| compound | space group | system | method | energy to exchange two nearby atoms [eV] |
|---|---|---|---|---|
| tetragonal Ba$_{10}$Sr$_5$Sb$_6$O$_6$ | P4/mmm, tetragonal | Sb_Sr–Sr_Sb double antisite, charge: 0 | ML-r²SCAN+rVV10 | 5.88 |